Machine-learning estimates, not calculations

With ML-r²SCAN+rVV10, we obtain for rhombohedral NaHoS₂ (101̄1) with an orthorhombic GeSe (100) overlayer a work of separation W_sep of 0.41 J/m2.
Calculations on cubic Si (100) with an orthorhombic KAuO₂ (010) overlayer with ML-r²SCAN+rVV10 yield a work of separation W_sep of 0.35 J/m2.
With ML-r²SCAN+rVV10, we obtain for orthorhombic Mo₂C (010) with a tetragonal Ir₃Si (101) overlayer a work of separation W_sep of 5.04 J/m2.
Calculations on Ba (110) on Al-ended 211 MAX-type Ta₂AlC (0001) with ML-r²SCAN+rVV10 (remark: this method has passed no lab check, and failed one on pairs that react) yield a work of separation W_sep of 1.75 J/m2.
With ML-r²SCAN+rVV10, we obtain for rhombohedral LiRhO₂ (101̄4) with an α-Pt₂Si (112) overlayer (remark: this method failed a lab check: work of separation) a work of separation W_sep of 1.99 J/m2.
Calculations on rutile IrO₂ (100) with a CsCl-type TmTl (110) overlayer with ML-r²SCAN+rVV10 yield a work of separation W_sep of 4.38 J/m2.
Calculations on cubic Li₃Sb (100) with a cubic HfRu (100) overlayer with ML-r²SCAN+rVV10 (remark: this method failed a lab check: work of separation) yield a work of separation W_sep of 2.39 J/m2.
Calculations on trigonal SrSb₂O₆ (112̄0) with a tetragonal WSi₂ (101) overlayer with ML-r²SCAN+rVV10 (remark: this method failed a lab check: work of separation) yield a work of separation W_sep of 2.51 J/m2.
Calculations on P21/m TaSe3(001) on R-3 Mo3Te4(11-20) with ML-r²SCAN+rVV10 yield a work of separation W_sep of 0.4 J/m2.
With ML-r²SCAN+rVV10, we obtain for hexagonal ZnO (101̄0) with a Ruddlesden-Popper Ba₂ZrS₄ (001) overlayer a work of separation W_sep of 1.46 J/m2.
Calculations on Cmcm ZrSi2(021) on I4/mcm KN3(112) with ML-r²SCAN+rVV10 (remark: this method failed a lab check: work of separation) yield a work of separation W_sep of 0.43 J/m2.
Calculations on orthorhombic MgSiN₂ (100) with a tetragonal Hf₃Ge₂ (111) overlayer with ML-r²SCAN+rVV10 (remark: this method failed a lab check: work of separation) yield a work of separation W_sep of 2.8 J/m2.
Calculations on hexagonal Co (0001) with a hexagonal Zr (101̄1) overlayer with ML-r²SCAN+rVV10 yield a work of separation W_sep of 4.34 J/m2.
With ML-r²SCAN+rVV10, we obtain for hexagonal Zr₅Si₃ (101̄0) with a cubic MgAg (100) overlayer a work of separation W_sep of 2.76 J/m2.
Calculations on La (111) on TiO₂ (100) (rutile type) with ML-r²SCAN+rVV10 (remark: this method failed a lab check: a work of adhesion's change between two substrates) yield a work of separation W_sep of 2.06 J/m2.
Calculations on trigonal Ti₆O (0001) with a fcc Rh (100) overlayer with ML-r²SCAN+rVV10 yield a work of separation W_sep of 6.55 J/m2.
With ML-r²SCAN+rVV10, we obtain for η′-Cu₆Sn₅ (001) with a cubic ScB₁₂ (110) overlayer a work of separation W_sep of 2.42 J/m2.
With ML-r²SCAN+rVV10, we obtain for C15 MgCu₂ (111) with an α-Ga (111) overlayer a work of separation W_sep of 2.57 J/m2.
Calculations on Im-3m Mo(100) on R-3m RbLuSe2(10-14) with ML-r²SCAN+rVV10 (remark: this method failed a lab check: work of separation) yield a work of separation W_sep of 1.25 J/m2.
Calculations on orthorhombic Al₄CO₄ (010) with an orthorhombic BaGeO₃ (001) overlayer with ML-r²SCAN+rVV10 yield a work of separation W_sep of 0.97 J/m2.
Calculations on cubic ZrRu (110) with a cubic Mo₃Ge (100) overlayer with ML-r²SCAN+rVV10 yield a work of separation W_sep of 3.82 J/m2.
With ML-r²SCAN+rVV10, we obtain for tetragonal LaCuOSe (100) with a tetragonal BaNb₄O₆ (001) overlayer (remark: this method failed a lab check: work of separation) a work of separation W_sep of 1.47 J/m2.
Calculations on monoclinic MgMoO₄ (110) with an α-Al (100) overlayer with ML-r²SCAN+rVV10 (remark: this method failed a lab check: work of separation) yield a work of separation W_sep of 0.36 J/m2.
With ML-r²SCAN+rVV10, we obtain for TiN (001) on O-ended delafossite-type PtCoO₂ (0001) (remark: this method has passed no lab check, and failed one on pairs that react) a work of separation W_sep of 3.53 J/m2.